Surrogate-model predictions

formula & symmetry & system & theory & complex binding energy for In$_\text{Hf}$′ + N$_\text{i}^{•••}$ -> (In$_\text{Hf}$-N$_\text{i}$)$^{••}$ (positive = bound) [eV] \\
\hline
monoclinic hafnium(IV) oxide & P2$_1$/c & complex of N in an interstitial position and substitutional In on the Hf site & ML-estimated DFT-HSE06 & 1.35 \\